Estimated by a model fitted to DFT

We ran surrogate r2SCAN+rVV10 on rhombohedral PdCoO₂ (011̄2) on hexagonal WS₂ (0001) (remark: this method failed a lab check: work of separation) and found that its W_sep is 0.55 J/m².

We ran surrogate r2SCAN+rVV10 on Pm-3m ScAl3(110) on Fd-3m ZnAl2O4(110) (remark: this method failed a lab check: work of separation) and found that its W_sep is 2.04 J/m².

When Ba (110) on a B-terminated aluminium diboride-type TiB₂ (0001) substrate is calculated with surrogate r2SCAN+rVV10 (remark: this method has passed no lab check, and failed one on pairs that react), the W_sep is 3.19 J/m².

We ran surrogate r2SCAN+rVV10 on cubic Sr₃SnO (100) on fcc Cu (111) and found that its W_sep is 1.72 J/m².

When NaCl-type ThGe (100) on cubic BaZrO₃ (100) is calculated with surrogate r2SCAN+rVV10 (remark: this method failed a lab check: work of separation), the W_sep is 1.69 J/m².

We ran surrogate r2SCAN+rVV10 on tetragonal CuGaSe₂ (101) on tetragonal ZnCN₂ (110) and found that its W_sep is 1.09 J/m².

We ran surrogate r2SCAN+rVV10 on tetragonal SnF₄ (001) on antiperovskite Na₃OCl (100) and found that its W_sep is 0.66 J/m².

We ran surrogate r2SCAN+rVV10 on orthorhombic SiS₂ (100) on rhombohedral La₄Ti₃O₁₂ (011̄2) and found that its W_sep is 0.25 J/m².

We ran surrogate r2SCAN+rVV10 on Pm-3m ZrRh3(100) on Pm-3m ErMg(111) and found that its W_sep is 4.07 J/m².

We ran surrogate r2SCAN+rVV10 on rhombohedral MgPSe₃ (0001) on trigonal La₂O₂S (0001) and found that its W_sep is 0.29 J/m².

We ran surrogate r2SCAN+rVV10 on cubic Ir (100) on C40 TaGe₂ (101̄0) and found that its W_sep is 4.74 J/m².

When Mo(110) on MgAl2O4(001) (spinel structure) is calculated with surrogate r2SCAN+rVV10 (remark: this method failed a lab check: a work of adhesion's change between two substrates), the W_sep is 1.2 J/m².

We ran surrogate r2SCAN+rVV10 on hexagonal TaB₂ (101̄1) on trigonal Ti₂O (0001) and found that its W_sep is 4.92 J/m².

When P6/mmm NbB2(11-20) on I4/mmm Ba4As2O(001) is calculated with surrogate r2SCAN+rVV10 (remark: this method failed a lab check: work of separation), the W_sep is 1.66 J/m².

We ran surrogate r2SCAN+rVV10 on CsCl-type HoHg (100) on hexagonal GaN (101̄0) (remark: this method failed a lab check: work of separation) and found that its W_sep is 2.91 J/m².

When cubic PrB₆ (111) on tetragonal MoO₂ (101) is calculated with surrogate r2SCAN+rVV10, the W_sep is 2.13 J/m².

When rhombohedral B₁₃C₂ (011̄2) on cubic FeCo (110) is calculated with surrogate r2SCAN+rVV10, the W_sep is 4 J/m².

When Pm-3m LaPb3(100) on Fm-3m ZrN(100) is calculated with surrogate r2SCAN+rVV10, the W_sep is 1.31 J/m².

When 413 MAX phase AlTi₄N₃ (0001) on rhombohedral Ba₃As₂O₈ (0001) is calculated with surrogate r2SCAN+rVV10 (remark: this method failed a lab check: work of separation), the W_sep is 0.66 J/m².

When B₂₇-TiB (001) on hexagonal YCuO₂ (112̄2) is calculated with surrogate r2SCAN+rVV10 (remark: this method failed a lab check: work of separation), the W_sep is 2.97 J/m².

When Fm-3m YH2(111) on R-3 ZnPdF6(0001) is calculated with surrogate r2SCAN+rVV10 (remark: this method failed a lab check: work of separation), the W_sep is 6.48 J/m².

We ran surrogate r2SCAN+rVV10 on bcc Cs (110) on cubic YbHg (100) and found that its W_sep is 0.8 J/m².

When I4/mmm TiAl3(112) on R-3m Bi3Se4(0001) is calculated with surrogate r2SCAN+rVV10, the W_sep is 1.29 J/m².

We ran surrogate r2SCAN+rVV10 on trigonal HfTe₂ (0001) on fcc Au (110) and found that its W_sep is 0.88 J/m².